Predictions of a model fitted to DFT for known or invented materials (not simulated directly):

Calculations on PtBr2 [No. 52] with ML-r2SCAN+rVV10 shifted to the HSE06 gap yield a direct absorption onset at α = 1 μm⁻¹ of 2.7 eV.
Calculations on C10H13N3O7 [No. 4] with ML-r2SCAN+rVV10 shifted to the HSE06 gap yield a direct absorption onset at α = 1 μm⁻¹ of 4.1 eV.
Calculations on GeSbAs [No. 6] with ML-r2SCAN+rVV10 shifted to the HSE06 gap yield a direct absorption onset at α = 1 μm⁻¹ of 1.0 eV.
Calculations on Ga3RuO6 [R-3] with ML-r2SCAN shifted to the HSE06 gap yield a direct absorption onset at α = 1 μm⁻¹ of 2.1 eV.